Machine-learning estimates, not calculations

ML-predicted HSE06 gives a complex of C substituting for Mg and one Al atom in place of a host Mg atom at nearest-neighbour separation in MgO (Fm-3m) (remark: shallow levels aren't counted) a 0/-1 level, VBM-referenced of 5.15 eV. estimated HSE06 predicts that the Si_Sr substitutional defect with a vacancy left by a missing Sr atom as its nearest neighbour in tetragonal SrTiO3 has a fixed-charge binding energy for Si_Sr(+2) + v_Sr(-2) → Si_Sr–v_Sr(0) of 0.34 eV.